Approximate values: calculated results with some random noise added.

Method: approximate DFT-r2SCAN; property: intergranular segregation free energy; structure: Ru alloyed with Tc (T = 600 K); value: 0.1 eV.
Within the approximate r²SCAN+rVV10 approximation, the interface separation energy for orthorhombic CaH₂(001)/rhombohedral CrI₃(0001) takes the value 0.12 J/m².
The hole injection barrier obtained with approximate r²SCAN with HSE06 band edges for the HfIr₃–GaN(101̄0) interface (remark: this method failed its lab check) is about 1.71 eV.
The metastable (0/-) acceptor level above the valence band for the point defect Ca_{Hf} in m-hafnium dioxide (remark: the host may rearrange around Ca_Hf(0)), according to approximate PBE0, is about 2.05 eV.
According to approximate r²SCAN+rVV10 with HSE06 band edges, the conduction band discontinuity ΔEc (positive if higher in the film) for cubic HfO₂(110) on a tetragonal Ga₂AsP(100) [zincblende (110)] substrate equals about 1.16 eV.
When F on O's site next to F on O's site in cubic Y2O3 (Ia-3) is treated with approximate DFT-r2SCAN, the minimum energy found with respect to the nearest pair for charge +2 and defect–defect distance 4.87 Å is about 0.1 eV.
At the approximate DFT-r2SCAN level, the vacancy formation energy for diffusion of the In_{Ta}-Va_{Ta} complex in bcc tantalum metal (Im3̄m, cubic) is about 2.6 eV.
For the valence band discontinuity ΔEv (positive if higher in the film) for hexagonal Ca₅P₃O₁₂F(112̄0) on a tetragonal SnO₂(110) substrate, the approximate r²SCAN+rVV10 with HSE06 band edges value is about -0.1 eV.
The table lists the approximate DFT-HSE06 energy of segregation from the germanium interior to the interface for sulfur occupying Ge or Si lattice sites at the interface of germanium on (001)-oriented silicon (at a coverage of 1.69 × 10¹⁴ atoms cm⁻²) as about 0.0 eV.
For Sn for Si in plane 3 (site 1, with 1 Ge and 3 Si as neighbours) at a contact of amorphous Ti0.50(Si,Ge)0.50 on Si0.5Ge0.5, sample 13, the approximate r²SCAN (Ansatz, on VASP's structure, k points: 4, spin orbit: False) E_seg (bulk → site) is about 0.3 eV.
For a system consisting of the Sn_{Ga}-Sn_{In} complex in InGaZnO₄ (IGZO) (P2/m, monoclinic, ordered mixed crystal), the approximate DFT-HSE06 complex binding energy for neutral defects (energy released on pairing) is 0.07 eV.
Based on approximate DFT-HSE06, the complex binding energy for neutral defects (energy released on pairing) for the Ca_{Y}-Hf_{Y} complex in cubic yttrium(III) oxide (Ia3̄, cubic) is estimated at about 5.2 eV.
With approximate DFT-HSE06, the complex binding energy for (Be_{Si}–Ga_{Si})³⁻ formed from Be_{Si}²⁻ + Ga_{Si}⁻ (energy released on pairing) for the Be_{Si}-Ga_{Si} complex in 4H-silicon carbide is -1.13 eV.
Next is orthorhombic Ag₃PS₄(010)/orthorhombic La₃TaO₇(110), where approximate r²SCAN+rVV10 puts the interface separation energy at 0.24 J/m².
Approximate DFT-r2SCAN predicts the metastable (-/2-) double acceptor level above the valence band for the S_{O}-Va_{O} complex in baddeleyite-type hafnium dioxide (remark: a level of S_O–v_O may be missing) to be about 4.59 eV.
The entry for the Td-MoTe₂–monolayer InSe interface records the approximate r²SCAN+rVV10 work of separation without relaxation as about 0.13 J/m².
Method: approximate DFT-HSE06; property: complex binding energy for neutral defects (energy released on pairing); structure: the Va_{O}-Va_{O} complex in α-aluminium oxide; value: 0.76 eV.
